Estimated by a model fitted to DFT

P41212 SiO2(100) on R-3m LiCoO2(0001)
functional: ML-predicted r²SCAN+rVV10
interfacial work of separation: 1.42 J m-2

Pm-3n Nb3Te(111) on Fm-3m PbSe(111)
functional: ML-predicted r²SCAN+rVV10
remark: this method failed a lab check: work of separation
interfacial work of separation: 2.19 J m-2

Ba2Nb5O9 (001) [P4/mmm]/Cr (100) [Im-3m]
functional: ML-predicted r²SCAN+rVV10
interfacial work of separation: 3.01 J m-2

I41md NbAs(001) on P4/mbm Mo3B2(110)
functional: ML-predicted r²SCAN+rVV10
interfacial work of separation: 5.12 J m-2

F-43m ScNiSb(110) on R-3m RbNdSe2(10-14)
functional: ML-predicted r²SCAN+rVV10
interfacial work of separation: 0.81 J m-2

AlB2 (0001) [P6/mmm]/PtSi (100) [Pnma]
functional: ML-predicted r²SCAN+rVV10
interfacial work of separation: 2.71 J m-2

Y(0001) on TiSi-ended Ti5Si3(10−11) (Mn5Si3 structure)
functional: ML-predicted r²SCAN+rVV10
remark: this method has passed no lab check, and failed one on pairs that react
interfacial work of separation: 2.89 J m-2

Nb2Se3 (10-1) [P21/m]/NbN (10-10) [P-6m2]
functional: ML-predicted r²SCAN+rVV10
interfacial work of separation: 0.44 J m-2